Estimates for ideal, clean interfaces

crystal & theory & remark & interfacial work of separation [J/m²] \\
\hline
I41md NbAs(001) on P63/mmc Ru(10-10) & surrogate r²SCAN+rVV10 & - & 5.42 \\
Cmcm BaPd (010)/Cmcm ZrSi$_2$ (021) & surrogate r²SCAN+rVV10 & - & 1.35 \\
Sr(001) on CeO2(110) (fluorite structure) & surrogate r²SCAN+rVV10 & this method failed a lab check: a work of adhesion's change between two substrates & 2.15 \\
P63/mmc PtSb(10-10) on P63/mmc C(0001) & surrogate r²SCAN+rVV10 & - & 0.3 \\
Pm$\bar{3}$m BaNbO$_3$ (110)/P4/nmm ThOS (001) & surrogate r²SCAN+rVV10 & this method failed a lab check: work of separation & 1.18 \\
P6$_3$/mmc Hf (0001)/Pm$\bar{3}$m Ti$_3$AlN (111) & surrogate r²SCAN+rVV10 & - & 4.19 \\
Cmce Ga (001)/Fm$\bar{3}$m CeO$_2$ (111) & surrogate r²SCAN+rVV10 & this method failed a lab check: work of separation & 1.1 \\
P6/mmm TaB2(10-11) on Fm-3m RaF2(111) & surrogate r²SCAN+rVV10 & this method failed a lab check: work of separation & 1.08 \\
P4/mmm MnPt (001)/Im$\bar{3}$m Na (110) & surrogate r²SCAN+rVV10 & - & 1.75 \\
Pm$\bar{3}$m ZrRu (100)/P6$_2$22 NbGe$_2$ (10$\bar{1}$0) & surrogate r²SCAN+rVV10 & - & 3.98 \\
P6/mmm YbSi$_2$ (11$\bar{2}$1)/Fm$\bar{3}$m Co (100) & surrogate r²SCAN+rVV10 & - & 3.57 \\
P$\bar{6}$m2 MoC (11$\bar{2}$0)/I4/mcm CuAl$_2$ (211) & surrogate r²SCAN+rVV10 & - & 3.39 \\
Im-3m Cr(110) on P4/mmm CoPt(100) & surrogate r²SCAN+rVV10 & - & 4.93 \\
Fd$\bar{3}$m NdPt$_2$ (110)/Fm$\bar{3}$m Al (111) & surrogate r²SCAN+rVV10 & - & 3.14 \\
Pnnm Pd$_2$B (110)/Fm$\bar{3}$m Mg$_2$Si (110) & surrogate r²SCAN+rVV10 & this method failed a lab check: work of separation & 2.23 \\
Immm Ti3B4(001) on Cmcm Hf3AlN(010) & surrogate r²SCAN+rVV10 & - & 3.99 \\
I4/mcm Ta2B(001) on P6/mmm YbSi2(11-21) & surrogate r²SCAN+rVV10 & - & 3.59 \\
P6$_3$/mmc Ti$_2$GaC (0001)/P6$_3$/mmc Pt$_2$Si$_3$ (0001) & surrogate r²SCAN+rVV10 & - & 4.42 \\
F$\bar{4}$3m SiC (110)/Cc Cu$_2$SnS$_3$ (010) & surrogate r²SCAN+rVV10 & - & 1.8 \\
Ibam V6Si5(011) on Cmcm TaB(010) & surrogate r²SCAN+rVV10 & - & 4.75 \\
film of Ir (111) on B-type pentoxide-structured Ta$_2$O$_5$ (100) & surrogate r²SCAN+rVV10 & this method failed a lab check: a work of adhesion's change between two substrates & 1.11 \\
R-3m PdCoO2(01-15) on I4/m Nb4N5(001) & surrogate r²SCAN+rVV10 & - & 2.41 \\
P4/mmm MnPt (110)/R32 Ni$_3$S$_2$ (10$\bar{1}$1) & surrogate r²SCAN+rVV10 & - & 2.19 \\
I$\bar{4}$ Ni$_3$P (100)/Fd$\bar{3}$m C (111) & surrogate r²SCAN+rVV10 & this method failed a lab check: work of separation & 4.34 \\
film of Co (0001) on Sr-terminated orthorhombic perovskite-structured SrSnO$_3$ (010) & surrogate r²SCAN+rVV10 & this method failed a lab check: a work of adhesion's change between two substrates & 1.1 \\
R-3 Pd20Te7(11-20) on P42/mnm SnO2(100) & surrogate r²SCAN+rVV10 & this method failed a lab check: work of separation & 0.78 \\
Pm$\bar{3}$m TbHg (100)/Cmc2$_1$ Ca$_3$Ti$_2$O$_7$ (100) & surrogate r²SCAN+rVV10 & this method failed a lab check: work of separation & 1.73 \\
Pnnm CuSe2(101) on Pm-3m ScPd3(100) & surrogate r²SCAN+rVV10 & - & 2.77 \\
P63/mmc Ti(10-10) on Pm-3m SrMg(110) & surrogate r²SCAN+rVV10 & - & 2 \\
Fd$\bar{3}$m LiGa (110)/I$\bar{4}$2d AgGaS$_2$ (101) & surrogate r²SCAN+rVV10 & this method failed a lab check: work of separation & 1.29 \\
Pm$\bar{3}$m LaCd (110)/P$\bar{4}$3m Cu$_3$NbSe$_4$ (100) & surrogate r²SCAN+rVV10 & this method failed a lab check: work of separation & 1.44 \\
R$\bar{3}$m Sb (0001)/Ibam V$_6$Si$_5$ (011) & surrogate r²SCAN+rVV10 & - & 1.33 \\